Estimates, from a fitted model

What's the ML-estimated α_L of Al4GeC4? It's 5.7 10⁻⁶/K.